Surrogate-model predictions

I4/mcm Ta2Ni (110)/Fm-3m NdSe (100)
functional: surrogate r²SCAN+rVV10
work per unit area to separate the interface into two free surfaces: 2.65 J/m²

Fm-3m Rh (100)/Fm-3m Cu (111)
functional: surrogate r²SCAN+rVV10
work per unit area to separate the interface into two free surfaces: 4.1 J/m²

I4/mmm MoSi2 (110)/Pm-3m NdHg (100)
functional: surrogate r²SCAN+rVV10
work per unit area to separate the interface into two free surfaces: 2.73 J/m²

Fm-3m InTe (111)/Fm-3m Pt (110)
functional: surrogate r²SCAN+rVV10
work per unit area to separate the interface into two free surfaces: 2.92 J/m²

F-43m SiGe (110)/Pm-3m ScF3 (100)
functional: surrogate r²SCAN+rVV10
work per unit area to separate the interface into two free surfaces: 0.95 J/m²

P63/mcm Ti5Si3 (10-10)/I-42d CuBS2 (101)
functional: surrogate r²SCAN+rVV10
remark: this method failed a lab check: work of separation
work per unit area to separate the interface into two free surfaces: 2.83 J/m²

Fd-3m ZrMo2 (110)/Fm-3m NiSi2 (110)
functional: surrogate r²SCAN+rVV10
work per unit area to separate the interface into two free surfaces: 4 J/m²

Ce (001) in contact with zinc blende-structured BN (110)
functional: surrogate r²SCAN+rVV10
remark: this method failed its lab check
reversible work per unit area to separate the interface into two free surfaces: 1.86 J/m²

P4/mmm TiAl (110)/Pm-3m CsCl (110)
functional: surrogate r²SCAN+rVV10
remark: this method failed a lab check: work of separation
work per unit area to separate the interface into two free surfaces: 0.44 J/m²

Fm-3m SrS (100)/R-3m KLaS2 (0001)
functional: surrogate r²SCAN+rVV10
work per unit area to separate the interface into two free surfaces: 0.23 J/m²

P63/mmc Hf(0001) on Fm-3m Mg2Ge(111)
functional: surrogate r²SCAN+rVV10
remark: this method failed a lab check: work of separation
work per unit area to separate the interface into two free surfaces: 1.72 J/m²

Li (110) in contact with TaSi2 (10−11)
functional: surrogate r²SCAN+rVV10
remark: this method has passed no lab check, and failed one on pairs that react
reversible work per unit area to separate the interface into two free surfaces: 1.99 J/m²

P63/m Ti3Se4 (10-10)/Pbam Y4C5 (010)
functional: surrogate r²SCAN+rVV10
work per unit area to separate the interface into two free surfaces: 2.33 J/m²

Fm-3m SrF2 (111)/R-3m Cs2O (0001)
functional: surrogate r²SCAN+rVV10
work per unit area to separate the interface into two free surfaces: 0.27 J/m²

R-3 MgPdF6 (0001)/R-3c InF3 (0001)
functional: surrogate r²SCAN+rVV10
work per unit area to separate the interface into two free surfaces: 0.82 J/m²

Au (111) in contact with α-cristobalite-structured SiO2 (101)
functional: surrogate r²SCAN+rVV10
remark: this method failed a lab check: a work of adhesion's change between two substrates
reversible work per unit area to separate the interface into two free surfaces: 0.34 J/m²